Surrogate-model predictions

ZrSiO4 [I41/amd, No. 141], migration of the zinc interstitial, zircon-type, net charge 0
functional: estimated DFT-r2SCAN
migration barrier: 0.33 eV

SiC [F-43m, No. 216], Va_Si-mediated Ni_Si diffusion, 3C, doubly positive
functional: ML-DFT-HSE06
migration barrier: 6.09 eV

GaSb [F-43m, No. 216], migration of the palladium interstitial, zinc-blende, doubly positive
functional: estimated DFT-HSE06
migration barrier: 0.75 eV

ZnSe [F-43m, No. 216], migration of the silicon interstitial, zinc-blende, singly positive
functional: ML-predicted DFT-r2SCAN
migration barrier: 0.74 eV

SiO2 [P3221, No. 154], migration of the copper interstitial, α-quartz, net charge 0
functional: surrogate DFT-HSE06
migration barrier: 0.13 eV

AlN [P63mc, No. 186], migration of the sulfur interstitial, wurtzite, doubly positive
functional: ML-DFT-r2SCAN
migration barrier: 1.54 eV

ZnS [F-43m, No. 216], Va_Zn-mediated Sn_Zn diffusion, zinc-blende, doubly negative
functional: estimated DFT-r2SCAN
migration barrier: 1.64 eV

GeO2 [P3121, No. 152], Va_O-mediated Te_O diffusion, α-quartz, net charge 0
functional: surrogate DFT-HSE06
migration barrier: 3.85 eV

ZrO2 [P21/c, No. 14], migration of the tungsten interstitial, monoclinic, triply positive
functional: estimated DFT-r2SCAN
migration barrier: 2.62 eV

Al2O3 [R-3c, No. 167], migration of the chromium interstitial, corundum, net charge 0
functional: ML-DFT-r2SCAN
migration barrier: 3 eV

In2O3 [Ia-3, No. 206], migration of the arsenic interstitial, bixbyite, singly positive
functional: ML-estimated DFT-r2SCAN
migration barrier: 1.22 eV

MoS2 [P63/mmc, No. 194], migration of the nickel interstitial, bulk 2H, singly positive
functional: ML-estimated DFT-HSE06
migration barrier: 0.68 eV

Y2O3 [Ia-3], Co migration by the interstitial mechanism, bixbyite, charge +3
functional: surrogate DFT-r2SCAN
migration barrier: 1.62 eV

CoSi2 [Fm-3m, No. 225], Va_Si-mediated Nb_Si diffusion, fluorite-type
functional: ML-DFT-r2SCAN
migration barrier: 2.04 eV

Si [Fd-3m, No. 227], migration of the zirconium interstitial, diamond-cubic, singly positive
functional: ML-predicted DFT-r2SCAN
migration barrier: 2.37 eV

ZnTe [F-43m], Br migration by the interstitial mechanism, zinc-blende, charge -1
functional: surrogate DFT-HSE06
migration barrier: 1 eV